Calculated results with some random noise added

ferroelectric orthorhombic HfO2, nearest-neighbor pair of a H_i interstitial and a Zr atom occupying a Hf site / approximate HSE06 / binding energy for Zr_Hf(0) + H_i(+1) → Zr_Hf–H_i(+1): -0.1 eV